Surrogate-model predictions for materials that may not exist (not calculations):

[an ML model of a learned potential] glassy SiSrLaON (23 at.% Si, 13.3 at.% Sr, 4 at.% La, 48.3 at.% O and 11.3 at.% N): density = 3.7 g/cm³
[an ML model of a learned potential] a-(SiO2)0.788(La2O3)0.127(Al2O3)0.085: density = 3.2 g/cm³
[an ML model of a learned potential] a-Si0.93Sc0.07O1.503N0.308: density = 2.5 g/cm³
[an ML model of a learned potential] a-Ta0.37Y0.37Si0.26O1.66N0.226: density = 5.7 g/cm³
[an ML model of a learned potential] amorphous O78Y22 oxynitride with 16% N: density = 4.2 g/cm³
[an ML model of a learned potential] amorphous Ge11Ga10S79: density = 2.4 g/cm³
[an ML model of a learned potential] a-Si0.55Ta0.45O1.113N0.742: density = 5.1 g/cm³
[an ML model of a learned potential] a-(La2O3)0.373(Al2O3)0.322(SiO2)0.305: density = 4.5 g/cm³
[an ML model of a learned potential] a-As25Te38Se37 (at.%): density = 4.9 g/cm³
[an ML model of a learned potential] a-SiO2–TiO2 (86 mol% SiO2, 14 mol% TiO2): density = 2.3 g/cm³
[an ML model of a learned potential] amorphous Sb78Y13La9 oxide: density = 4.7 g/cm³
[an ML model of a learned potential] amorphous Al67Sr33 oxynitride with 9% N: density = 3.5 g/cm³